# Predictions of a model fitted to DFT for materials that may not exist (not simulated directly)

the MnPt/a-HfSiO₄ interface was studied in ML-r²SCAN (remark: a learned potential made the glass), where its unrelaxed W_sep equals 1.18 J m⁻².